Machine-learning estimates, not calculations

According to ML-HSE06, substitutional Si on the Ga sublattice beside Nb at a Ga site in hexagonal GaN (remark: shallow levels aren't counted) has a ε(+3/+2) − E_V of 1.62 eV.
According to ML-HSE06, the C_i defect in the first coordination shell of Sb at a site normally held by Ge in rutile GeO2 has a pair binding energy for a Fermi level at the conduction band's bottom of 0.33 eV.
According to estimated HSE06, a chlorine interstitial next to a H_i interstitial in 4H-SiC has an equilibrium binding energy at the conduction band's bottom of 0.09 eV.
According to surrogate HSE06, Fe on Hf's site next to Ta on Hf's site in monoclinic HfO2 [P21/c] (remark: shallow levels aren't counted) has a (0/-1) level measured from the valence band maximum of 3.08 eV.
According to ML-predicted HSE06, the first-neighbour pair formed by Fe on the Si sublattice and the O interstitial in α-quartz SiO2 (remark: shallow levels aren't counted) has a transition level above valence band (+2/+1) of 0.05 eV.
At the surrogate HSE06 level, substitutional boron on the zirconium sublattice next to a zirconium vacancy in HfZrO4 [Pc] (an ordered alloy) shows a binding energy with pair and constituents neutral of 1.21 eV.
According to ML-HSE06, C hopping via vacancies in Si3N4 [P63/m] (β-phase, on N's site, paired with a vacancy of N, charge 0) has a kinetic barrier to long-range diffusion of 5.18 eV.
At the estimated HSE06 level, Fe at a site normally held by Al with the N interstitial as its nearest neighbour in wurtzite AlN [P63mc] shows a binding energy (positive if they attract) (between neutral defects) of 1.14 eV.
According to ML-estimated HSE06, Ba on the Al sublattice with Mg occupying one Al site as its nearest neighbour in θ-Al2O3 (remark: shallow levels aren't counted) has a 0/-1 transition level relative to the CBM (downward) of 4.97 eV.
According to ML-HSE06, a complex of a Cl_S substitution and Te substituting for S in 2H-WS2 [P63/mmc] (remark: shallow levels aren't counted) has a (+1/0) level measured from the valence band maximum of 1.15 eV.
At the surrogate HSE06 level, the nearest-neighbour configuration of Si on the O sublattice and substitutional Na on the Sn site in rutile SnO2 (remark: shallow levels aren't counted) shows a transition level above valence band (+5/+3) of 0.96 eV.
At the ML-estimated HSE06 level, a nearest-neighbor pair of an extra, interstitial N atom and a Cd_In substitution in bixbyite In2O3 [Ia-3] shows an association energy for Cd_In(0) + N_i(+2) → Cd_In–N_i(+2) of 1.54 eV.